Learned estimates of DFT results for materials that may not exist (not simulated directly):

[ML-r²SCAN shifted to the HSE06 gap] RbSrCoH₆ (F4̄3m): ideal PCE at 0.5 μm absorber thickness (direct transitions only) = 0.0 %
[ML-r²SCAN+rVV10 shifted to the HSE06 gap] C₂S₃ (C2/m): ideal PCE at 0.5 μm absorber thickness (direct transitions only) = 9.0 %
[ML-r²SCAN shifted to the HSE06 gap] Tc₃Ag₉SnF₂₅ (Cmc2₁): ideal PCE at 0.5 μm absorber thickness (direct transitions only) = 3.7 %
[ML-r²SCAN+rVV10 shifted to the HSE06 gap] ordered Zn₀.₂₅Cd₀.₇₅Mo₂Se₃ (C2): ideal PCE at 0.5 μm absorber thickness (direct transitions only) = 25.0 %
[ML-r²SCAN+rVV10 shifted to the HSE06 gap] C₅H₁₂CuClN₂S (P1̄): ideal PCE at 0.5 μm absorber thickness (direct transitions only) = 0.0 %
[ML-r²SCAN shifted to the HSE06 gap + SOC] Rb₂LiBiCl₆ (P2₁/c): ideal PCE at 0.5 μm absorber thickness (direct transitions only) = 0.5 %
[ML-r²SCAN shifted to the HSE06 gap] Li₄Tl₆ZnSe₃O₁₅ (I4₁22): ideal PCE at 0.5 μm absorber thickness (direct transitions only) = 0.2 %
[ML-r²SCAN shifted to the HSE06 gap] CaRhH₅ (Pbcm): ideal PCE at 0.5 μm absorber thickness (direct transitions only) = 5.4 %
[ML-r²SCAN+U+rVV10 shifted to the HSE06 gap] Ca2F7 (C2/c): ideal PCE at 0.5 μm absorber thickness (direct transitions only) = 3.3 %
[ML-r²SCAN shifted to the HSE06 gap] SrBi₄Al₄TiS₁₅ (Cmmm): ideal PCE at 0.5 μm absorber thickness (direct transitions only) = 19.5 %
[ML-r²SCAN+rVV10 shifted to the HSE06 gap] C12H18Cl4B4Zn (P-1): ideal PCE at 0.5 μm absorber thickness (direct transitions only) = 0.0 %
[ML-r²SCAN shifted to the HSE06 gap] RbZn₄AgF₁₀ (P1̄): ideal PCE at 0.5 μm absorber thickness (direct transitions only) = 0.0 %